Machine-learning estimates, not calculations

1. Cmcm TaB(010) on I-4 Zr3Te(110): estimated r²SCAN+rVV10 separation work 4.81 J m⁻²
2. P4/nmm InBi(001) on F-43m DyNiSb(110): estimated r²SCAN+rVV10 (remark: this method failed a lab check: work of separation) separation work 1.05 J m⁻²
3. Im-3m Nb(100) on Fm-3m Ag(111): estimated r²SCAN+rVV10 separation work 2.65 J m⁻²
4. film of trigonal TiTe2(0001) on tetragonal CuGaS2(110): estimated r²SCAN+rVV10 (remark: this method failed a lab check: work of separation) separation work 0.23 J m⁻²
5. film of rhombohedral SrCN2(01-12) on orthorhombic Sb2S3(100): estimated r²SCAN+rVV10 separation work 0.4 J m⁻²
6. film of trigonal SrMg2N2(0001) on trigonal InSiTe3(0001): estimated r²SCAN+rVV10 separation work 0.64 J m⁻²
7. Pm-3n V3Si(100) on P-3m1 MgBr2(0001): estimated r²SCAN+rVV10 (remark: this method failed a lab check: work of separation) separation work 0.46 J m⁻²
8. F-43m BN(100) on R-3m BaNiF6(10-10): estimated r²SCAN+rVV10 separation work 2.85 J m⁻²
9. film of fcc Ac(100) on tetragonal TiAl(001): estimated r²SCAN+rVV10 separation work 2.33 J m⁻²
10. Pnma Pt2Ge3(201) on P63/mmc Ho(10-10): estimated r²SCAN+rVV10 separation work 3.38 J m⁻²
11. Fm-3m Ir(111) on R-3m RbSmO2(0001): estimated r²SCAN+rVV10 (remark: this method failed a lab check: work of separation) separation work 0.63 J m⁻²
12. P63/mmc AlTi4N3(0001) on I4/mmm ZrH2(101): estimated r²SCAN+rVV10 separation work 3.25 J m⁻²
13. film of orthorhombic Cu3Sn(001) on 4H-CdBr2(0001) [4H polytype]: estimated r²SCAN+rVV10 (remark: this method failed a lab check: work of separation) separation work 0.25 J m⁻²
14. film of bcc Mo(110) on tetragonal TlInSe2(110): estimated r²SCAN+rVV10 (remark: this method failed a lab check: work of separation) separation work 2.35 J m⁻²
15. SrMoO4(112)/V(110) interface: estimated r²SCAN+rVV10 (remark: this method failed a lab check: a work of adhesion's change between two substrates) ideal work of separation (W_sep) 2.24 J m⁻²
16. film of α-Pa(110) on hexagonal Y5Ge3(0001): estimated r²SCAN+rVV10 separation work 2.5 J m⁻²
17. film of perovskite LaLuO3(001) on cubic BaSnO3(110): estimated r²SCAN+rVV10 separation work 2.95 J m⁻²
18. film of β-W(110) on cubic LaNi2(110): estimated r²SCAN+rVV10 separation work 4.02 J m⁻²
19. P-6m2 WN(10-10) on Pnma Sb2Se3(101): estimated r²SCAN+rVV10 (remark: this method failed a lab check: work of separation) separation work 0.41 J m⁻²
20. film of loellingite FeAs2(001) on rocksaline MgMoN2(10-10): estimated r²SCAN+rVV10 separation work 2.07 J m⁻²
21. film of orthorhombic SrGd2O4(001) on SiO2(100) [P41212]: estimated r²SCAN+rVV10 separation work 2.41 J m⁻²
22. P63/mmc CrSb(10-10) on I-4 Ni3P(110): estimated r²SCAN+rVV10 separation work 1.9 J m⁻²
23. film of bcc K(110) on L12 NbRh3(100): estimated r²SCAN+rVV10 separation work 1.23 J m⁻²
24. Fd-3m YIr2(111) on R-3m Ba3Nb2O8(0001): estimated r²SCAN+rVV10 (remark: this method failed a lab check: work of separation) separation work 1.21 J m⁻²
25. film of orthorhombic Pd2B(110) on orthorhombic W2C(101): estimated r²SCAN+rVV10 separation work 3.97 J m⁻²
26. film of orthorhombic Co2Si(100) on cubic AuZn(100): estimated r²SCAN+rVV10 separation work 3.7 J m⁻²
27. film of cubic KBr(100) on monoclinic Cu2GeSe3(010): estimated r²SCAN+rVV10 separation work 0.22 J m⁻²
28. film of pyrite-type CuS2(100) on β-Mo2N(001): estimated r²SCAN+rVV10 separation work 2.73 J m⁻²
29. film of orthorhombic PtGe(101) on cubic SrF2(111): estimated r²SCAN+rVV10 (remark: this method failed a lab check: work of separation) separation work 0.42 J m⁻²
30. film of cubic SrPd2(100) on orthorhombic CaZrO3(010): estimated r²SCAN+rVV10 (remark: this method failed a lab check: work of separation) separation work 1.47 J m⁻²
31. P4/mmm SrNb4O6(001) on Im-3m Ta(110): estimated r²SCAN+rVV10 separation work 2.19 J m⁻²
32. F-43m TbNiSb(100) on I-43m Ca4Al6O13(100): estimated r²SCAN+rVV10 separation work 1.43 J m⁻²